Machine-learning estimates, not calculations

Within estimated r2SCAN+rVV10, TaSi₂(10-10) (P6₄22) on top of Ta₄AlC₃(0001) (P6₃/mmc) is found to have a work of separation of 4.1 J/m². Within estimated r2SCAN+rVV10, MgPd(111) (Pm-3m) on top of KZnF₃(110) (Pm-3m) (remark: this method failed a lab check: work of separation) is found to have a work of separation of 1.1 J/m². Pm-3m TbZn(100) on Pm-3m TbMg(100) was studied in estimated r2SCAN+rVV10, where its work of separation equals 2.5 J/m². AgMg(110) on Ta-ended Ta2B(001) (CuAl2 structure) was studied in estimated r2SCAN+rVV10 (remark: this method has passed no lab check, and failed one on pairs that react), where its work of separation equals 2.8 J/m².